Cs2LuBr5 (#62) by ML-r2SCAN+rVV10 → total magnetic moment per atom 0.00 μB per atom
Sm3Y2Pd2Pb (#63) by ML-r²SCAN (remark: 4f moments left out) → total magnetic moment per atom 0.01 μB per atom
PbZn5S6 (#12) by ML-r²SCAN → total magnetic moment per atom 0.00 μB per atom
RbInO2 (#122) by ML-r²SCAN → total magnetic moment per atom 0.00 μB per atom